ML estimates for possibly hypothetical materials (not simulated directly):

| Formula | Symmetry | Case | Method | Remark | Result |
|---|---|---|---|---|---|
| Li2Si3B2C | Pnma | interstitial H atom, under the most favorable growth conditions for the defect | ML-r2SCAN with HSE06 band edges | further charges may be stable | defect formation energy at mid-gap 1.6 eV |
| Zn4B2S6O25 | P-3 | - | ML-r²SCAN | - | estimated electronic band gap 5.7 eV |
| RbK2SmV2O8 | P-3m1 | - | ML-r²SCAN | - | elastic shear modulus 26 GPa |
| BaAu2Al2 | I4/mmm | - | ML-r²SCAN | - | incompressibility 67 GPa |
| single-layer WS2 supported on Tl (0001) | - | - | ML-r2SCAN+rVV10 | - | work of separation without relaxation 0.4 J/m² |
| Y4Hf3O12 | P-1 | substitutional vanadium impurity at the Hf site | ML-DD-RSH-CAM | further charges may be stable | (1+/0) thermodynamic transition level above the valence band edge 2.4 eV |
| CrTc2C2(10-10) surface | P6_3/mmc | - | ML-r2SCAN+rVV10 | - | vacuum work function 4.9 eV |
| Ag | P63/mmc | dilute S solute | ML-r²SCAN | - | solution energy referenced to the solute's elemental chemical potential 0.4 eV |
| Pb (111)/KBr (001) interface | - | - | ML-r2SCAN+rVV10 | this method failed a lab check | reversible work per unit area to separate the interface into two free surfaces 0.2 J/m² |
| FrPtCl3 | C2/c | - | ML-r2SCAN+rVV10 | - | electron band mass 2.4 mₑ |
| CuIn4GaS8 | F-43m | - | ML-r²SCAN | - | electron band mass 0.15 mₑ |
| monolayer PdS2 on Cu(111) | - | - | ML-r2SCAN+rVV10 with HSE06 band edges | this method failed a lab check | Schottky barrier height for electrons 0.6 eV |